Machine-learning estimates for real and hypothetical materials:

Calculations on tetragonal MgZn<sub>3</sub>CuAg (P4/mmm) with ML-r²SCAN yield an elastic constant (C12) of 59 GPa.